Estimates for ideal, clean interfaces

At the ML-predicted r2SCAN+rVV10 level, Pm-3m YZn(100) on R-3m KLaTe2(10-11) (remark: this method failed a lab check: work of separation) shows a work of separation of 0.85 J/m².